Estimated by a model fitted to DFT

Formula, Theory, Remark, Interfacial work of separation [J/m²]
rhodium(111) in contact with ditungsten carbide (111) (ζ-Fe2N structure), ML-estimated r2SCAN+rVV10, "this method has passed no lab check, and failed one on pairs that react", 4.45
LaPt2(100) covered by TbZn(100), ML-estimated r2SCAN+rVV10, -, 3.18
hafnium dihydride (112) covered by Sc5Ge3(10-10), ML-estimated r2SCAN+rVV10, -, 2.97
gallium phosphide (110) covered by NbGa3(001), ML-estimated r2SCAN+rVV10, this method failed a lab check: work of separation, 1.59
silver gallium telluride (101) covered by niobium diarsenide (001), ML-estimated r2SCAN+rVV10, this method failed a lab check: work of separation, 1.46
CaSnF6(01-12) covered by AlGaAs2(100) [zincblende (110)], ML-estimated r2SCAN+rVV10, -, 0.82
iridium trifluoride (10-11) covered by Sr4P2O(001), ML-estimated r2SCAN+rVV10, -, 3.26
manganese sulfide (100) covered by tungsten diboride (0001), ML-estimated r2SCAN+rVV10, this method failed a lab check: work of separation, 2.44
thorium monophosphide (100) covered by zirconium trialuminide (001), ML-estimated r2SCAN+rVV10, -, 2.28
CuBS2(101) covered by SrAg5(10-10), ML-estimated r2SCAN+rVV10, this method failed a lab check: work of separation, 1.74
zinc oxide (0001)B covered by argon(111), ML-estimated r2SCAN+rVV10, -, 0.2
Ni3Sn4(100) covered by Pd5B2(100), ML-estimated r2SCAN+rVV10, -, 3.52